Crystal & Space group & System & Theory & Remark & Acceptor level (0/-1) above E$_{v}$ [eV] \\
\hline
Mg4 N4 Zr1 & P-1 & point defect $\mathrm{Ge_{N}}$ & ML-HSE06 & further charges may be stable & 1.70 \\
Na(NH3)ScH4 & Pnma & H vacancy & ML-r2SCAN+rVV10 with HSE06 band edges & further charges may be stable & 4.05 \\
MgSe & P63mc & F on Se's site & ML-r2SCAN+rVV10 with HSE06 band edges & further charges may be stable & 3.20 \\
Sr3USc2P6 & C2/m & C on P's site & ML-DD-RSH-CAM & further charges may be stable & 0.30 \\
chalcopyrite BeSnP$_{2}$ & - & point defect $\mathrm{C_{P}}$ & ML-HSE06 & further charges may be stable & 0.05 \\
B3 F1 Mg5 O9 & Pnma & point defect $\mathrm{Hf_{F}}$ & ML-r2SCAN with HSE06 band edges & further charges may be stable & 5.44 \\
C1 Ti1 & F-43m & point defect $\mathrm{Mg_{Ti}}$ & ML-r2SCAN with HSE06 band edges & further charges may be stable & 0.30 \\
Ga2 S1 Te1 & P6$_{3}$mc & point defect $\mathrm{V_{Ga}}$ & ML-r2SCAN+rVV10 with HSE06 band edges & further charges may be stable & 0.04 \\